Estimates, from a fitted model

# ML-estimated elastic constant C44 [GPa]; ML-estimated melting point T_m [K]; ML-estimated shear modulus [GPa]; ML-estimated bulk modulus B [GPa]; ML-estimated formation enthalpy [eV/atom]
Rh0.2Mg0.8: 33 1100 30.9 60 -0.26
V0.9Cr0.1: 35 2000 49.9 168 -0.03
HfSSe: 12 1700 25.9 37.4 -1.6
TiSrF6: 19 980 26.4 46.1 -3.8
Ca0.14Ba0.86Te: 15 1900 18.9 33.7 -2.0
Tl0.9Pb0.1: 10 550 6.3 33.4 -0.02
In2.045Ga0.04S3: 27 1300 22.3 57 -0.74
PtRu3K2Br9Cl6: 7.3 530 5.9 12.7 -0.8